Estimates from a network trained on simulations for possibly hypothetical materials (not first-principles results):

With ML-HSE06 + spin-orbit coupling, we obtain for GaAs0.75Sb0.25/Al0.25Ga0.75Sb on In0.1875Al0.8125Sb(001) (remark: this method failed a lab check) an electron barrier from the first layer into the second of 0.87 eV.

Calculations on the Ga0.1875In0.8125As–GaP0.1875As0.8125 heterointerface on a (001) InAs substrate with ML-HSE06 + spin-orbit coupling (remark: this method failed a lab check) yield an electron barrier from the first layer into the second of 0.28 eV.

With ML-HSE06 + spin-orbit coupling, we obtain for the MgSe0.8125S0.1875–Mg0.6875Zn0.3125Te heterointerface on a (001) ZnTe substrate (remark: this method failed a lab check) an electron barrier from the first layer into the second of 0.46 eV.

Calculations on the Ga0.5In0.5Sb–Al0.375In0.625Sb heterointerface on a (110) InAs substrate with ML-HSE06 + spin-orbit coupling (remark: this method failed a lab check) yield an electron barrier from the first layer into the second of 0.21 eV.

Calculations on the Ga0.25In0.75As–Al0.5In0.5As heterointerface on a (001) GaAs substrate with ML-HSE06 + spin-orbit coupling (remark: this method failed a lab check) yield an electron barrier from the first layer into the second of 0.67 eV.

Calculations on In0.625Al0.375As/Al0.1875Ga0.8125As0.8125P0.1875 on Ge(110) with ML-HSE06 + spin-orbit coupling (remark: this method failed a lab check) yield an electron barrier from the first layer into the second of 0.32 eV.

With ML-HSE06 + spin-orbit coupling, we obtain for the Sn0.125Ge0.875–Ge0.25Si0.75 heterointerface on a (001) Ge0.90625Sn0.09375 substrate (remark: this method failed a lab check) an electron barrier from the first layer into the second of -0.43 eV.

Calculations on the Ga0.1875Al0.8125Sb–In0.375Al0.5625Ga0.0625As heterointerface on a (110) InP substrate with ML-HSE06 + spin-orbit coupling (remark: this method failed a lab check) yield an electron barrier from the first layer into the second of -0.22 eV.

Calculations on Al0.6875Ga0.3125As0.9375Sb0.0625/Al0.4375Ga0.5625As on AlAs(001) with ML-HSE06 + spin-orbit coupling (remark: this method failed a lab check) yield an electron barrier from the first layer into the second of 0.10 eV.

Calculations on AlP/In0.8125Ga0.1875Sb on InSb(110) with ML-HSE06 + spin-orbit coupling (remark: this method failed a lab check) yield an electron barrier from the first layer into the second of 0.58 eV.

Calculations on the GaP0.0625As0.9375–In0.5Ga0.5As0.0625P0.9375 heterointerface on a (001) ZnSe substrate with ML-HSE06 + spin-orbit coupling (remark: this method failed a lab check) yield an electron barrier from the first layer into the second of 0.11 eV.

Calculations on AlAs/AlAs0.3125P0.6875 on In0.125Al0.875As(001) with ML-HSE06 + spin-orbit coupling (remark: this method failed a lab check) yield an electron barrier from the first layer into the second of -0.33 eV.

Calculations on the In0.125Al0.875As0.5Sb0.5–Al0.625In0.375P heterointerface on a (001) InP substrate with ML-HSE06 + spin-orbit coupling (remark: this method failed a lab check) yield an electron barrier from the first layer into the second of -0.41 eV.

With ML-HSE06 + spin-orbit coupling, we obtain for In0.125Al0.8125Ga0.0625N/In0.1875Al0.8125N on Cd0.25Zn0.75O(0001) (remark: this method failed a lab check) an electron barrier from the first layer into the second of -0.17 eV.

With ML-HSE06 + spin-orbit coupling, we obtain for the In0.0625Al0.625Ga0.3125As0.875Sb0.125–MgSe0.75S0.25 heterointerface on a (001) InAs substrate (remark: this method failed a lab check) an electron barrier from the first layer into the second of 0.32 eV.

With ML-HSE06 + spin-orbit coupling, we obtain for the GaSb0.125As0.875–In0.0625Al0.1875Ga0.75As0.375P0.625 heterointerface on a (001) GaAs substrate (remark: this method failed a lab check) an electron barrier from the first layer into the second of 0.27 eV.